ML estimates for real and hypothetical materials (not simulated directly).

β-Al0.5In0.25Ga1.25O3/β-AlIn0.5Ga0.5O3 on β-Ga2O3(001); an ML model of a dielectric-dependent hybrid+SOC (remark: this method failed a lab check); conduction band step from β-Al0.5In0.25Ga1.25O3 to β-AlIn0.5Ga0.5O3: -0.1 eV
KNbxSb1−xO3 (x = 0.75)/PbTiO3 heterojunction on a (001) AgTaO3 substrate; an ML model of a dielectric-dependent hybrid+SOC (remark: this method failed a lab check); conduction band step from KNb0.75Sb0.25O3 to PbTiO3: 0.5 eV
CaxPb1−xHfO3 (x = 0.5)/SrZrxSn1−xO3 (x = 0.25) heterojunction on a (001) KTa0.5Sb0.5O3 substrate; an ML model of a dielectric-dependent hybrid+SOC (remark: this method failed a lab check); conduction band step from Ca0.5Pb0.5HfO3 to SrZr0.25Sn0.75O3: -0.5 eV
β-AlxIn1−xGaO3 (x = 0.75)/β-(AlxGa1−x)2O3 (x = 0.375) heterojunction on a (−201) β-Al0.75Ga1.25O3 substrate; an ML model of a dielectric-dependent hybrid+SOC (remark: this method failed a lab check); conduction band step from β-Al0.75In0.25GaO3 to β-Al0.75Ga1.25O3: 0.1 eV
β-Al1.5In0.25Ga0.25O3/β-AlIn0.25Ga0.75O3 on β-Ga2O3(−201); an ML model of a dielectric-dependent hybrid+SOC (remark: this method failed a lab check); conduction band step from β-Al1.5In0.25Ga0.25O3 to β-AlIn0.25Ga0.75O3: -0.4 eV
β-(AlxIn1−x)2O3 (x = 0.75)/β-Al0.25In0.25Ga1.5O3 heterojunction on a (001) β-Al0.75Ga1.25O3 substrate; an ML model of a dielectric-dependent hybrid+SOC (remark: this method failed a lab check); conduction band step from β-Al1.5In0.5O3 to β-Al0.25In0.25Ga1.5O3: -0.8 eV
β-Al0.25In0.25Ga1.5O3/β-(InxGa1−x)2O3 (x = 0.125) heterojunction on a (−201) β-Al0.75Ga1.25O3 substrate; an ML model of a dielectric-dependent hybrid+SOC (remark: this method failed a lab check); conduction band step from β-Al0.25In0.25Ga1.5O3 to β-In0.25Ga1.75O3: -0.2 eV
CaxPb1−xZrO3 (x = 0.5)/PbZrxTi1−xO3 (x = 0.25) heterojunction on a (001) LaAl0.5Y0.5O3 substrate; an ML model of a dielectric-dependent hybrid+SOC (remark: this method failed a lab check); conduction band step from Ca0.5Pb0.5ZrO3 to PbZr0.25Ti0.75O3: -2.0 eV